Surrogate-model predictions

Compound	Space group	Case	Theory	Migration barrier [eV]
cubic SiC	F4̄3m	Ca hopping between interstitial positions, 3C, 2+ charge state	estimated r2SCAN	2.25
GaAs	F-43m	C migration by the interstitial mechanism, zinc-blende, charge +2	ML-estimated r2SCAN	1